{"compound": "Au8WRu4Ta3", "space_group": "Immm, no. 71", "method": "ML-r2SCAN", "interband ε2 (1.25 eV)": 38.0}
{"compound": "Zn6HgPtLa2", "space_group": "P4mm, no. 99", "method": "ML-r2SCAN", "interband ε2 (1.25 eV)": 28.7}
{"compound": "Ti4VCr7", "space_group": "Cmcm", "method": "ML-r2SCAN", "interband ε2 (1.25 eV)": 29.1}
{"compound": "CuNi2La6", "space_group": "C2/m, no. 12", "method": "ML-r2SCAN+rVV10", "interband ε2 (1.25 eV)": 36.7}
{"compound": "RhY4Ge", "space_group": "F-43m, no. 216", "method": "ML-r2SCAN", "interband ε2 (1.25 eV)": 26.0}
{"compound": "Ag2VW", "space_group": "C2/m", "method": "ML-r2SCAN", "interband ε2 (1.25 eV)": 37.2}
{"compound": "PdLaSi3", "space_group": "P2/m, no. 10", "method": "ML-r2SCAN", "interband ε2 (1.25 eV)": 21.0}
{"compound": "Sr2Ni3Ge5", "space_group": "Ibam", "method": "ML-r2SCAN", "interband ε2 (1.25 eV)": 24.7}